Values estimated by a neural network for possibly hypothetical materials

Within ML-r2SCAN, HfWRhCd [#216] is found to have a plasma frequency of 2.8 eV.
Ca2Sc5Ni2P2Pt8 [#143] was studied in ML-r2SCAN, where its plasma frequency equals 2.5 eV.
Ba8Ag2O [#12] was studied in ML-r²SCAN+rVV10, where its plasma frequency equals 1.4 eV.
Hf3Pt2PbB8 [#187] was studied in ML-r2SCAN, where its unscreened plasma frequency ω_p from the r²SCAN functional equals 3.7 eV.
Within ML-r2SCAN, YHf7GaRhPb [#119] is found to have a plasma frequency of 2.4 eV.
Sc6Pd5 [#71] was studied in ML-r2SCAN, where its plasma frequency equals 4.0 eV.
LaNiC2 (lanthanum nickel dicarbide) [#9] was studied in ML-r2SCAN, where its plasma frequency equals 2.4 eV.
MgAu8In2 [#71] was studied in ML-r2SCAN, where its plasma frequency equals 6.5 eV.
CaMg4Hf8 [#139] was studied in ML-r²SCAN, from the Fermi surface, where its mean plasma frequency equals 2.5 eV.
LaYIn3Os2Rh2 [#47] was studied in ML-r2SCAN, where its plasma frequency equals 3.5 eV.
Ag2SbAsSe4 [#6] was studied in ML-r²SCAN+rVV10, where its plasma frequency equals 1.1 eV.
Y5CSe4 [#87] was studied in ML-r2SCAN, where its plasma frequency equals 4.1 eV.